Estimates, from a fitted model

For each compound: ML-estimated band gap [eV]; ML-estimated Young's modulus [GPa]; ML-estimated thermal conductivity k [W/(cm K)]
Fe3As1.8P0.2O8 | 2.7 100 0.031
Ca3FeO6 | 1.2 120 0.031
Cl4Si0.97O0.03 | 7.0 10 0.013
Sn0.55Ca0.45S | 1.6 66 0.014
Cd3Te2Br2 | 2.4 28 0.0064
NaZnAsS4 | 2.6 30 0.017
TlLa(WO4)2 | 3.7 90 0.019
Ga0.3B0.7N | 5.3 440 0.25